Surrogate-model predictions

monoclinic HfO2 (space group P21/c), tellurium in place of one oxygen atom beside niobium at a hafnium site
functional: estimated HSE06
remark: shallow levels aren't counted
+7/+5 charge-state transition energy above the VBM: 0.68 eV